Values estimated by a neural network for real and hypothetical materials (not first-principles results):

| Crystal | Symmetry | Method | Electron-phonon resistivity at 300 K [μΩ-cm] |
|---|---|---|---|
| Al2Zn2Fe7Co7 | P2_1/m | ML-PBEsol | 9.6 |
| MnGeAl2 | I4/mmm | ML-r2SCAN | 30.7 |
| YHf2Ge | Pmma | ML-PBEsol | 70 |
| Y3Ni4B4N3 | I4/mmm | ML-r2SCAN | 31.3 |
| Cu2Ge2Te3 | P1 | ML-PBEsol + SOC | 66 |
| LaY2InC | P4/nmm | ML-r2SCAN | 98 |
| CaDyTi4 | I-4m2 | ML-r2SCAN | 134 |
| Ba2Au3In5 | Cmc21 | ML-r2SCAN | 67 |
| BaTa10Cu5Ru2 | P6/mmm | ML-PBEsol | 65 |
| TbAl6Ge6 | P6/mmm | ML-PBEsol | 24.4 |
| HfRh2Sn2 | Pmmn | ML-r2SCAN | 27.6 |
| FeCoSi | Pnma | ML-PBEsol | 35.1 |
| ScHf3Fe8 | I-4 | ML-r2SCAN | 31.1 |
| Ba2SrAs | P4_2/mcm | ML-PBEsol + SOC | 78 |
| SrPd2P2 | I4/mmm | ML-r2SCAN | 22.9 |
| Na2Zn15Cu3O15 | R3m | ML-r2SCAN | 43.5 |
| KTi2Si3Au2Se3 | I4/mmm | ML-r2SCAN | 40.2 |
| V3Ga2 | P4/mbm | ML-r2SCAN | 38.0 |
| MgTaB4 | Immm | ML-r2SCAN | 10.1 |
| ZrTaSn2Pd2Pt | P4/mmm | ML-r2SCAN | 41.3 |
| Ti2PdSb3 | P-4m2 | ML-PBEsol + SOC | 62 |
| Mn3C | P6_322 | ML-r2SCAN | 68 |
| HfTa3B4 | Pmm2 | ML-r2SCAN | 13.1 |
| AuZn | Pm-3m | ML-r2SCAN | 9.4 |
| Rb3Te4 | P6_3/m | ML-r2SCAN | 128 |
| ScB | I41/amd | ML-r2SCAN | 30.9 |
| HfCuAu | P-62m | ML-PBEsol + SOC | 50 |
| Rh6ZnGe | P-6m2 | ML-PBEsol | 43.3 |
| ScCo2B2 | Fddd | ML-r2SCAN | 32.0 |
| Au2NiAl | P4mm | ML-r2SCAN | 7.9 |
| HfAl3 | Pm-3m | ML-r2SCAN | 8.0 |
| TlTi3N2 | P1 | ML-r2SCAN | 69 |